Values estimated by a neural network for real and hypothetical materials:

According to ML-r2SCAN, Na3NbAl2Si3GeO16 in P-1 has a G-modulus of 58 GPa. According to ML-r2SCAN, the Ba-Mg-Rh-In compound BaMgRhIn3 in Pmma has a G-modulus of 27.5 GPa. At the ML-r2SCAN level, the Pr-Ir-Ga compound Pr4Ir3Ga16 in P4/mmm shows a G-modulus of 62 GPa. According to ML-r2SCAN, the Mn-Pt-In compound MnPtIn in F-43m has a G-modulus of 27.9 GPa. At the ML-r2SCAN level, the rhodium indium antimonide RhInSb in F-43m shows a G-modulus of 33.0 GPa. At the ML-r2SCAN level, CrTe7O24 in R-3 shows a G-modulus of 105 GPa. According to ML-r2SCAN, the zinc manganese oxide ZnMn2O3 in C2/m has a G-modulus of 63 GPa. According to ML-PBEsol, La3Y2CuB4Se5 in P-6m2 has a G-modulus of 54 GPa. At the ML-r2SCAN level, In4Sn8Te9P3 in R-3m shows a G-modulus of 19.4 GPa. At the ML-r2SCAN level, Zn2SiRh6Au2 in Immm shows a G-modulus of 65 GPa. According to ML-PBEsol, the lanthanum zinc silicide LaZn3Si in I4mm has a G-modulus of 58 GPa. At the ML-r2SCAN+rVV10 level, Y5BTe4 in I4 shows a G-modulus of 39.1 GPa.